ML-r2SCAN+rVV10 predicts that amorphous Ge38Si14Te48 (remark: a learned potential made the glass) has a Young's modulus of 30.3 GPa. ML-r2SCAN+rVV10 gives amorphous Si84Al16 oxynitride with 43% N (remark: a learned potential made the glass) a Young's modulus of 155 GPa. ML-r2SCAN+rVV10 gives amorphous 47.4In2O3-28.1Ga2O3-24.6SnO2 (mol%) (remark: a learned potential made the glass) a Young's modulus of 114 GPa. ML-r2SCAN predicts that a-W30B44Fe26 (remark: a learned potential made the glass; the modulus is about 15% above a fully relaxed glass's) has a Young's modulus of 260 GPa. ML-r2SCAN+rVV10 gives a-Si0.8Al0.2O1.681N0.146 (remark: a learned potential made the glass) a Young's modulus of 86 GPa. ML-r2SCAN+rVV10 predicts that amorphous Co64La36 oxide (remark: a learned potential made the glass) has a Young's modulus of 83 GPa. ML-r2SCAN+rVV10 gives amorphous N46Sr34La20 oxide (remark: a learned potential made the glass) a Young's modulus of 47.0 GPa. ML-r2SCAN+rVV10 gives a-Al0.9W0.1O0.808N0.561 (remark: a learned potential made the glass) a Young's modulus of 183 GPa. ML-r2SCAN+rVV10 gives amorphous 59.2HfO2–21.8La2O3–19Ta2O5 (mol%) (remark: a learned potential made the glass) a Young's modulus of 107 GPa. ML-r2SCAN+rVV10 gives amorphous 44.4Ta2O5–38.7ZrO2–16.9Nb2O5 (mol%) (remark: a learned potential made the glass) a Young's modulus of 94 GPa. ML-r2SCAN+rVV10 gives amorphous 54CaO–34SiO2–12MgO (mol%) (remark: a learned potential made the glass) a Young's modulus of 78 GPa. ML-r2SCAN+rVV10 predicts that a-Ti57Hf25N18 (density 1.921 g/cm³) (remark: a learned potential made the glass) has a Young's modulus of 117 GPa.